1. amorphous SiMgOxNy (Si:Mg = 93:7, O:N = 67:33): ML-r2SCAN (remark: a learned potential made the glass) static dielectric constant 5.7
2. amorphous Hf₀.₆₄Al₀.₁₈Si₀.₁Zr₀.₀₈O₁.₉₁: ML-r2SCAN (remark: a learned potential made the glass) static dielectric constant 16
3. amorphous In₀.₁₇As₀.₃₉P₀.₀₃Te₀.₄₁: ML-r2SCAN (remark: a learned potential made the glass) static dielectric constant 23
4. amorphous Sn₀.₆₃In₀.₂Ge₀.₁₂Al₀.₀₅O₁.₈₇₅: ML-r2SCAN (remark: a learned potential made the glass) static dielectric constant 14
5. amorphous SiCaBOxNy (Si:Ca:B = 46:42:12, O:N = 61:39): ML-r2SCAN (remark: a learned potential made the glass) static dielectric constant 10
6. amorphous ZrLaOxNy (Zr:La = 84:16, O:N = 50:50): ML-r2SCAN (remark: a learned potential made the glass) static dielectric constant 29
7. non-crystalline Ta–La–Zr–Te–O (15.6 at.% Ta, 14.6 at.% La, 1.7 at.% Zr, 1.3 at.% Te and 66.8 at.% O): ML-r2SCAN (remark: a learned potential made the glass) static dielectric constant 21
8. amorphous P53H26N21 at 2.561 g/cm³: ML-r2SCAN (remark: a learned potential made the glass) static dielectric constant 12
9. amorphous Nb96La4 oxide: ML-r2SCAN (remark: a learned potential made the glass) static dielectric constant 25
10. amorphous Ge52Se29S19: ML-r2SCAN (remark: a learned potential made the glass) static dielectric constant 20
11. amorphous Sn₀.₂₉S₀.₇₁: ML-r2SCAN (remark: a learned potential made the glass) static dielectric constant 12
12. non-crystalline Si–B–Sr–O (16.4 at.% Si, 14.9 at.% B, 6.9 at.% Sr and 61.9 at.% O): ML-r2SCAN (remark: a learned potential made the glass) static dielectric constant 5.7
13. amorphous Al₀.₈₄B₀.₁Ge₀.₀₆O₁.₅₃: ML-r2SCAN (remark: a learned potential made the glass) static dielectric constant 8
14. non-crystalline W–Hf–Si–B–O (9.9 at.% W, 7.8 at.% Hf, 7.1 at.% Si, 6.2 at.% B and 68.9 at.% O): ML-r2SCAN (remark: a learned potential made the glass) static dielectric constant 8
15. amorphous Al83Zr17 oxynitride with 49% N: ML-r2SCAN (remark: a learned potential made the glass) static dielectric constant 12
16. amorphous Ge₀.₄₈Si₀.₂₉Te₀.₂₃: ML-r2SCAN (remark: a learned potential made the glass) static dielectric constant 20